{"formula": "C₂₄H₂₂CuN₄O₈", "sg": "#2", "xc": "ML-r2SCAN and r2SCAN+rVV10", "εs": 4.20}